Pbcm TlF(100) on C2/c Y2MoO6(100) was studied in ML-r²SCAN+rVV10 with HSE06 band edges, where its hole barrier from TlF into Y<sub>2</sub>MoO<sub>6</sub> equals 0.3 eV. bilayer VOsSi4 was studied in ML-r²SCAN+rVV10 (remark: this method failed a lab check), where its separation energy per unit area equals 0.43 J/m2.